To the reader: each result here is what a machine-learned model estimates the named functional would give, not a calculation or measurement. Some random noise has been added.

When Se on a host lattice site at the interface between antimony and silicon(110) (remark: an idealized interface) is treated with estimated r²SCAN, the segregation energy (final minus initial energy as the dopant leaves the semiconductor interior for the best interface site) is -1.5 eV.
The short answer is that the estimated r²SCAN segregation energy for In substituting for Si at the plane of contact between dicalcium nitride and silicon(111) (remark: an idealized interface) is -0.6 eV.
The predicted segregation energy per atom (most stable interface position minus a position inside the semiconductor) for the C interstitial at the interface between V3Ge and silicon(001) (remark: an idealized interface), using estimated r²SCAN, is -1.32 eV.
Here the segregation energy (final minus initial energy as the dopant leaves the semiconductor interior for the best interface site) for the Ti_i defect located at the SiGe(110)/vanadium (bcc) boundary (remark: an idealized interface) is given by estimated r²SCAN as about -2.23 eV.
In the case of an interface between Sr5Si3 and SiGe(001) containing interstitial Ni (remark: an idealized interface), the segregation energy (minimum dopant energy over interface sites minus its energy within the semiconductor) from estimated r²SCAN is -1.1 eV.
For the segregation energy for P occupying one Ge site placed at the Ru2Si-on-germanium(111) interface (remark: an idealized interface), the estimated r²SCAN value is about -1.32 eV.
Estimated r²SCAN predicts the segregation energy per atom (most stable interface position minus a position inside the semiconductor) for Fe at an interstitial site at the interface that silicon(110) forms with Sr5Ge3 (relaxed from COD 8101451) (remark: an idealized interface) to be about -1.6 eV.
The interfacial segregation energy (energy at the preferred interface site, taking the semiconductor interior as zero) that estimated r²SCAN assigns to substitutional Mg in the interfacial region of V2B3/silicon(001) (remark: an idealized interface) is -3.2 eV.
Going by estimated r²SCAN, the segregation energy (dopant energy at the best interface site minus that inside the semiconductor) for one In atom in place of a host Si atom at the interface of silicon(001) with an overlayer of a-Ta0.6Si0.4O2.3 (remark: an idealized interface; a learned potential made the glass) should be -0.2 eV.
When the Er5Si3/silicon(111) interface with an interstitial Cl atom (remark: an idealized interface) is treated with estimated r²SCAN, the segregation energy (best interface site versus semiconductor bulk, negative values favour pile-up) is -7.25 eV.
[estimated r²SCAN] The bulk-to-interface segregation energy for the BaSi6 (relaxed from COD 8103027)/silicon(001) interface with one Mo atom in an interstitial position (remark: an idealized interface) is -1.00 eV.
